# Predictions of a model fitted to DFT for known or invented materials

CuHgHfTe3 (C2/m), (10-1) surface by ML-RPBE -> RPBE adsorption energy of CO -0.4 eV
Eu₂RhH₆ (europium rhodium hydride) (Fm3̄m, cubic), (331) face by ML-r²SCAN -> energy of adsorption of H₂O (r²SCAN meta-GGA) -0.8 eV
Ti₂NiAs₃ (titanium nickel arsenide) (P4̄m2, tetragonal), (001) face by ML-RPBE -> E_ads(O) from RPBE 0.5 eV
Ni₈Mo₂Ta₂LiN₁₆ (Amm2, orthorhombic), (100) face by ML-r²SCAN -> energy of adsorption of H₂O (r²SCAN meta-GGA) -0.8 eV